Machine-learning estimates, not calculations

Task: estimate the ML-predicted HSE06 result for a Sn–Al defect pair (Sn_Zn–Al_Zn) in zinc(II) selenide (ZnSe).
Answer: pair binding energy (Al_Zn⁺ + Sn_Zn²⁺ -> (Al_Zn–Sn_Zn)³⁺, positive = bound) -0.58 eV